Calculated results with some random noise added

F_O-Ti_Hf in monoclinic HfO2 was studied in approximate hybrid DFT (HSE06), where its E_b (energy released on pairing) for neutral pair from neutral constituents equals 2.49 eV.